# Output of a DFT surrogate

We ran ML-HSE on a F atom occupying a Sb lattice site in OsSb₂ (Pnnm) (remark: further charges may be stable) and found that its (+1/0) donor level above the valence band is 0.32 eV.
When the Os₂TiSb (311) surface (Fm3̄m) is calculated with ML-r²SCAN+rVV10, the WF is 4.19 eV.
When Co₂₃C₆ (Fm3̄m) is calculated with ML-GGA-PBEsol, the room-temperature resistivity is 70 uOhm cm.
When migration of the Ga vacancy in Sr₈AlGa₇Ge₃N₁₂ (R3) (ion charge: 3, path: the easiest) is calculated with ML-r²SCAN on a learned potential's paths, the migration barrier is 1.54 eV.